These calculated values have been blurred a little, so none is exact

approximate HSE06 run on monoclinic HfO2 [P21/c], Si_Hf-Sr_Hf complex (remark: the host may rearrange around Si_Hf–Sr_Hf(+1); a lower state of Si_Hf–Sr_Hf(+1) may be missing; the host may rearrange around Sr_Hf(0)) finished: energy lowering upon pairing, Si_Hf(+1) + Sr_Hf(0) → Si_Hf–Sr_Hf(+1) = 1.44 eV
approximate HSE06 run on Al2O3 [R-3c], interstitial Ta atom in charge state +2, corundum, unpaired electrons: 1 finished: migration barrier (along [0 0 1]) = 3.25 eV
approximate HSE06 run on 4H-SiC, Cl on C's site next to interstitial O finished: binding energy (positive if they attract) (Cl_C(+1) + O_i(0) → Cl_C–O_i(+1)) = 3.12 eV
approximate HSE06 run on Hf0.5Zr0.5O2 in hafnia's polar orthorhombic form, with Hf and Zr in alternate (001) planes, N occupying one O site paired with a single O vacancy at nearest-neighbour distance (remark: a level of N_O–v_O may be missing) finished: complex binding energy, N_O(-1) + v_O(0) → N_O–v_O(-1) = -0.08 eV
approximate HSE06 run on wurtzite AlN, O_N-H_i complex finished: binding energy for O_N(+1) + H_i(-1) → O_N–H_i(0) = 0.83 eV
approximate HSE06 run on monoclinic ZrO2 [P21/c], silicon in place of one zirconium atom beside a Cl_O substitution (remark: Cl_O–Si_Zr(+5) can rearrange into a lower defect; Cl_O–Si_Zr(+5) may not be converged; the host may rearrange around Cl_O–Si_Zr(+3); the host may rearrange around Cl_O–Si_Zr(+5)) finished: thermodynamic +5/+3 level above the valence band = 0.41 eV
approximate HSE06 run on β-Ga2O3, F on O's site next to Li on Ga's site finished: binding energy of the neutral pair = 4.17 eV
approximate HSE06 run on bulk hexagonal BN, Al atom occupying a B site paired with a C_N substitution finished: neutral-state association energy = 0.26 eV
approximate HSE06 run on wurtzite GaN [P63mc], empty N lattice site and Si occupying one Ga site side by side (remark: Si_Ga–v_N(+4) may not be converged) finished: thermodynamic +4/+2 level above the valence band = -0.07 eV
approximate r2SCAN run on C [Fd-3m], migration of interstitial As, diamond-cubic, charge +1, unpaired electrons: 2 (remark: If the spin changes on the way, to 0 unpaired electrons, the barrier in r2SCAN could be as low as 7.98 eV; If the spin changes on the way, to 0 unpaired electrons, the barrier in HSE06 could be as low as 7.86 eV) finished: diffusion barrier (in all three dimensions) = 8.07 eV
approximate HSE06 run on bixbyite In2O3, diffusing Cr interstitials [+3], unpaired electrons: 3 (remark: r2SCAN's barrier changed by -0.30 eV from the smaller supercell to the larger, so it may not be converged in the cell's size) finished: energy barrier for diffusion (excluding formation) (in all three dimensions) = 1.72 eV
approximate HSE06 run on silicon, Au_Si-Na_i pair finished: binding energy (attraction positive) for Au_Si(0) + Na_i(+1) → Au_Si–Na_i(+1) = 0.36 eV